Estimates from a network trained on simulations for known or invented materials (not simulated directly):

When melt-quenched amorphous Si0.43Al0.38Y0.19Ox is calculated with ML-r²SCAN+rVV10 (remark: a learned potential made the glass), the Young's modulus is 96 GPa.